Estimates for ideal, clean interfaces

At the surrogate r²SCAN+rVV10 level, a zinc hexafluorostannate (01-12) (R-3)/ZnPtF6(01-12) (R-3) junction shows a work per unit area to separate the interface into two free surfaces of 1.01 J/m2.
According to surrogate r²SCAN+rVV10, a Sb2Te(0001) (P-3m1)/dysprosium oxytelluride (102) (I4/mmm) junction (remark: this method failed a lab check: work of separation) has a work per unit area to separate the interface into two free surfaces of 0.31 J/m2.
According to surrogate r²SCAN+rVV10, P63mc GaN(0001)A on Pbcn AlTaO4(010) has a work per unit area to separate the interface into two free surfaces of 1.44 J/m2.
At the surrogate r²SCAN+rVV10 level, a NbPd3(101) (I4/mmm)/tin tungstate (010) (Pnna) junction (remark: this method failed a lab check: work of separation) shows a work per unit area to separate the interface into two free surfaces of 2.81 J/m2.
According to surrogate r²SCAN+rVV10, an AuZn(110) (Pm-3m)/TiRe(100) (Pm-3m) junction has a work per unit area to separate the interface into two free surfaces of 3.57 J/m2.
According to surrogate r²SCAN+rVV10, R-3m B13C2(0001) on Fd-3m ZrW2(111) has a work per unit area to separate the interface into two free surfaces of 6.2 J/m2.
According to surrogate r²SCAN+rVV10, a titanium monosilicide (001) (Pnma)/tantalum diantimonide (20-1) (C2/m) junction has a work per unit area to separate the interface into two free surfaces of 1.57 J/m2.
According to surrogate r²SCAN+rVV10, Pm-3m NbIr3(100) on F-43m GaSb(100) (remark: this method failed a lab check: work of separation) has a work per unit area to separate the interface into two free surfaces of 3.39 J/m2.
At the surrogate r²SCAN+rVV10 level, a diiron boride (001) (I4/mcm)/IrGe(001) (Pnma) junction shows a work per unit area to separate the interface into two free surfaces of 3.35 J/m2.
At the surrogate r²SCAN+rVV10 level, I41/amd YSi2(101) on Fm-3m Ir(100) shows a work per unit area to separate the interface into two free surfaces of 4.88 J/m2.
At the surrogate r²SCAN+rVV10 level, a MgCu2(110) (Fd-3m)/indium monoselenide (0001) (R3m) junction (remark: this method failed a lab check: work of separation) shows a work per unit area to separate the interface into two free surfaces of 0.83 J/m2.
At the surrogate r²SCAN+rVV10 level, a calcium stannate (0001) (R-3)/potassium phosphide (0001) (P6_3/mmc) junction shows a work per unit area to separate the interface into two free surfaces of 1.29 J/m2.
At the surrogate r²SCAN+rVV10 level, a zinc thioaluminate (110) (Fd-3m)/barium zirconate (110) (Pm-3m) junction shows a work per unit area to separate the interface into two free surfaces of 1.34 J/m2.
At the surrogate r²SCAN+rVV10 level, a Pd3S(111) (Cmcm)/molybdenum monoboride (001) (I4_1/amd) junction shows a work per unit area to separate the interface into two free surfaces of 3.55 J/m2.
At the surrogate r²SCAN+rVV10 level, a ditantalum silicide (112) (I4/mcm)/magnesium(10-11) (P6_3/mmc) junction shows a work per unit area to separate the interface into two free surfaces of 2.35 J/m2.
According to surrogate r²SCAN+rVV10, a zinc sulfide (110) (F-43m)/KLaO2(10-14) (R-3m) junction has a work per unit area to separate the interface into two free surfaces of 0.64 J/m2.
At the surrogate r²SCAN+rVV10 level, the cerium(111)/Al-terminated vanadium aluminum carbide (0001) interface (remark: this method has passed no lab check, and failed one on pairs that react) shows a reversible work per unit area to separate the interface into two free surfaces of 2.63 J/m2.
According to surrogate r²SCAN+rVV10, a Ti2GaN(0001) (P6_3/mmc)/lead chloride (001) (Pnma) junction (remark: this method failed a lab check: work of separation) has a work per unit area to separate the interface into two free surfaces of 2.02 J/m2.
At the surrogate r²SCAN+rVV10 level, an yttrium dodecaboride (111) (Fm-3m)/CaO2H2(0001) (P-3m1) junction (remark: this method failed a lab check: work of separation) shows a work per unit area to separate the interface into two free surfaces of 0.36 J/m2.
According to surrogate r²SCAN+rVV10, an iridium(111) (Fm-3m)/potassium tetrachloropalladate(II) (001) (P4/mmm) junction (remark: this method failed a lab check: work of separation) has a work per unit area to separate the interface into two free surfaces of 0.37 J/m2.
According to surrogate r²SCAN+rVV10, a silicon ditelluride (0001) (P-3m1)/VRh3(100) (Pm-3m) junction has a work per unit area to separate the interface into two free surfaces of 2.81 J/m2.
At the surrogate r²SCAN+rVV10 level, Pm-3m TmTl(110) on P4/mbm Mo3B2(100) shows a work per unit area to separate the interface into two free surfaces of 3.18 J/m2.
According to surrogate r²SCAN+rVV10, an Y2BiO2(001) (I4/mmm)/NbAu2(10-10) (P6/mmm) junction has a work per unit area to separate the interface into two free surfaces of 2.98 J/m2.
At the surrogate r²SCAN+rVV10 level, a sodium telluride (110) (Fm-3m)/iron diarsenide (010) (Pnnm) junction shows a work per unit area to separate the interface into two free surfaces of 0.48 J/m2.